Neural-network predictions for possibly hypothetical materials (not first-principles results)

1. tetragonal AlAsO₄(1 0 0) surface (space group I4̄, no. 82): ML-r2SCAN meta-GGA ionization energy 9.00 eV
2. Cr (110) contact to 1L ZrS₂: ML-r2SCAN+rVV10 unrelaxed separation energy per unit area 2.90 J/m2